Approximate values from a learned model for known or invented materials:

With ML-r2SCAN meta-GGA, we obtain for the cubic FeW$_{2}$Zr (110) surface (Fm-3m) a surface energy of 2.05 J/m2.